All results below come from a machine-learned surrogate that estimates what the named method would give; none is a calculation or measurement. Some random noise has been added.

Entry for a pair of adjacent defects in SiGe, ordered as zinc blende (the real alloy is random) comprising an extra Co atom between lattice sites and interstitial Pd: ML-estimated HSE06 neutral-state binding energy = 0.8 eV.
ML-estimated HSE06 | Bi at a site normally held by Ge adjacent to one Ag atom in place of a host Ge atom in SiGe, ordered as zinc blende (the real alloy is random) | binding energy (energy released when two neutral defects form a neutral pair) | about 0.92 eV
The ML-estimated HSE06 complex binding energy (sum of the two neutral formation energies minus that of the neutral pair) for the nearest-neighbour pair of one Mg atom in place of a host Si atom and substitutional Li on the Si site in SiGe is 1.4 eV.
For the Pt interstitial held at a vacancy decorated with three Be on adjacent substitutional sites in silicon, the interstitial trapping energy (energy before capture minus energy after, neutral charge states throughout) at the ML-estimated HSE06 level of theory is about 3.7 eV.
Entry for the nearest-neighbour configuration of substitutional Pt on the Ge site and Sb on the Si sublattice in SiGe (F-43m): ML-estimated HSE06 neutral binding energy (referenced to the two isolated neutral defects, positive if pairing is favoured) = 1.1 eV.
ML-estimated HSE06 puts the pairing energy (isolated neutral defects minus neutral pair, positive if bound) for SiGe, ordered as zinc blende (the real alloy is random) containing an extra O atom between lattice sites and an extra Hf atom between lattice sites as nearest neighbours at 1.1 eV.
The ML-estimated HSE06 functional places the pairwise binding energy for substitutional Al on the Si site adjacent to the Li_Si substitutional defect in SiGe, ordered as zinc blende (the real alloy is random) (remark: all defects neutral) at about 0.5 eV.
In this work, the neutral-pair binding energy for a single Co interstitial with Sr at a site normally held by Si as its nearest neighbour in silicon at the ML-estimated HSE06 level is about 2.5 eV.
Using ML-estimated HSE06, we find that the interstitial-to-cluster binding energy for an interstitial F atom held at a single InV defect in Ge (Fd-3m) (remark: all defects neutral) is 2.1 eV.
The ML-estimated HSE06 value of the overall cluster binding energy (all species neutral, positive when more stable than the fully separated parts) for the S2As2V cluster in Si is about 9.1 eV.
In ML-estimated HSE06, the neutral-state binding energy associated with Ti substituting for Ge adjacent to one Li atom in an interstitial position in Ge is 0.7 eV.
The predicted pairwise binding energy for the Mo_i defect directly beside one Mn atom in place of a host Ge atom in germanium (remark: all defects neutral), using ML-estimated HSE06, is about 2.12 eV.
[ML-estimated HSE06] The pair binding energy for the 1NN complex of an interstitial H atom with the N interstitial in Ge (remark: all defects neutral) is 2.57 eV.
For a defect pair in germanium with the Ca_Ge substitutional defect next to the O_i defect (remark: all defects neutral), ML-estimated HSE06 gives the defect-pair binding energy as 1.50 eV.
With ML-estimated HSE06, the pair binding energy (energy of the isolated neutral defects minus that of the neutral pair) for the nearest-neighbour pair of Zr substituting for Ge and B at an interstitial site in SiGe, ordered as zinc blende (the real alloy is random) is 1.4 eV.
In the case of the Zr_Ge substitutional defect as a nearest neighbour of Li occupying one Si site in SiGe (F-43m), the neutral-pair binding energy (positive when the pair is more stable than its separate neutral parts) from ML-estimated HSE06 is about 2.7 eV.
If ML-estimated HSE06 is used for a single vanadium atom replacing Ge as a nearest neighbour of Au at an interstitial site in germanium, the resulting binding energy (energy released when two neutral defects form a neutral pair) is 2.32 eV.
With exchange and correlation described by ML-estimated HSE06, the binding energy (energy released when two neutral defects form a neutral pair) for a defect pair in Ge (Fd-3m) with the Mn_Ge substitutional defect next to C at an interstitial site is 2.8 eV.
